Within ML-r²SCAN, NiBiO₂Cl (Cmcm) is found to have a high-frequency dielectric constant of 5.04. KNa₁₁Rh₆F₃₆ (P3) was studied in ML-r²SCAN, where its high-frequency dielectric constant equals 2.57. Ba₄IrO₆ (R-3c) was studied in ML-HSE06, where its high-frequency dielectric constant equals 4.46. Within ML-r²SCAN, CrV₃O₉ (C222₁) is found to have a high-frequency dielectric constant of 4.54. CoCu₃B₆O₁₄ (C2/c) was studied in ML-r²SCAN, where its high-frequency dielectric constant ε_∞ (r2SCAN) equals 5.28. AgMnInTe₃ (Cm) was studied in ML-r2SCAN+rVV10 and PBEsol+U, where its high-frequency dielectric constant equals 9.5. Hg2PO3F (Ibam) was studied in ML-r2SCAN and HSE06, where its high-frequency dielectric constant equals 3.52. Within ML-HSE06, KGdCu₂F₈ (I422) is found to have a high-frequency dielectric constant of 2.25. Within ML-r²SCAN, BaZnS₂O₈ (I-4) is found to have a high-frequency dielectric constant ε_∞ (r2SCAN) of 2.68. Within ML-r²SCAN, Cu2CdPSe4 (I-42m) is found to have a high-frequency dielectric constant of 10.4. Within ML-HSE06, on the structure from r2SCAN+U, CoMoTa₂O₈ (C2/m) is found to have a high-frequency dielectric constant of 5.44. Na₂ZnNiO₄ (P4₁22) was studied in ML-HSE06, where its high-frequency dielectric constant equals 5.13. Within ML-HSE06, MgCo2O4 (Imma) is found to have a high-frequency dielectric constant of 4.85. Ge₃TeO₂ (P3m1) was studied in ML-r²SCAN, where its high-frequency dielectric constant ε_∞ (r2SCAN) equals 11.7. Within ML-r²SCAN, Zn₃(BO₃)As (P6₃/mmc) is found to have a high-frequency dielectric constant of 5.04. Within ML-r2SCAN and r2SCAN+rVV10, BaYBiSe₄ (P2/m) is found to have a high-frequency dielectric constant of 7.34. Ca₂TiO₄ (P4₁22) was studied in ML-r²SCAN, where its high-frequency dielectric constant equals 3.90. K₄SrPu₃O₁₂ (R-3) was studied in ML-HSE06, where its high-frequency dielectric constant equals 3.99. InTiO3Cl (C2/m) was studied in ML-HSE06, where its high-frequency dielectric constant equals 4.02. SrScAlTiO₆ (P2₁) was studied in ML-r²SCAN, where its high-frequency dielectric constant equals 4.57. PtSe2 (R-3m) was studied in ML-HSE06+D3, where its high-frequency dielectric constant equals 13.4. TiSnO₄ (Cm) was studied in ML-HSE06, where its high-frequency dielectric constant equals 4.70. Within ML-HSE06, on the structure from r2SCAN+U, La2ZnMoO6 (P-1) is found to have a high-frequency dielectric constant of 4.86. KLaSc3TlS7 (P212121) was studied in ML-r²SCAN, where its high-frequency dielectric constant ε_∞ (r2SCAN) equals 6.62.